Rough figures, taken from calculations and perturbed at random.

The approximate DFT (r2SCAN) number for the rigid work of separation of a-Al2O3 covered by Pt3Ru (remark: a learned potential made the glass) is 1.58 J/m².
Approximate DFT (r2SCAN) rigid work of separation for crystalline HfTaC2 on amorphous Al2O3 (remark: a learned potential made the glass): 1.07 J/m².
Within the approximate DFT (r2SCAN) approximation, the rigid work of separation for a-ZrO2 covered by CoW (remark: a learned potential made the glass) takes the value about 2.89 J/m².
If you need the rigid work of separation for crystalline HfPb on amorphous ZrO2 (remark: a learned potential made the glass), approximate DFT (r2SCAN) gives about 3.16 J/m².
Within the approximate DFT (r2SCAN) approximation, the rigid work of separation for a-ZrO2 covered by crystalline AgPt, with 7 interfacial O atoms per nm² (remark: a learned potential made the glass) takes the value 2.35 J/m².
The unrelaxed W_sep for monolayer WSe2 on TaN(100), according to approximate r2SCAN+rVV10, is about 0.63 J/m².
The unrelaxed W_sep obtained with approximate r2SCAN+rVV10 for single-layer indium monoselenide on a ruthenium(10-11) electrode (remark: the sheet didn't stay whole) is about 2.94 J/m².
This section concerns a-SiO2 covered by Co3Ta (remark: a learned potential made the glass), whose rigid work of separation in approximate DFT (r2SCAN) is 1.52 J/m².
The approximate DFT (r2SCAN) value of the rigid work of separation for a-HfO2 covered by crystalline Ta3Mo, with 7 interfacial O atoms per nm² (remark: a learned potential made the glass) is 3.8 J/m².
In the approximate DFT (r2SCAN) description of crystalline MoVN2 on amorphous HfSiO4 (remark: a learned potential made the glass), the rigid work of separation is about 1.16 J/m².
With approximate r2SCAN+rVV10, the unrelaxed W_sep for single-layer molybdenum ditelluride on a titanium carbide (100) electrode is about 0.11 J/m².
With exchange and correlation described by approximate r2SCAN+rVV10, the unrelaxed W_sep for single-layer WSSe (S side down) on a ruthenium aluminide (110) electrode is 1.4 J/m².
Approximate DFT (r2SCAN) puts the rigid work of separation for a-Al2O3 covered by AgZr (remark: a learned potential made the glass) at about 1.4 J/m².
Approximate DFT (r2SCAN) | a-Al2O3 covered by crystalline niobium carbide, with 7 interfacial O atoms per nm² (remark: a learned potential made the glass) | rigid work of separation | about 1.41 J/m²
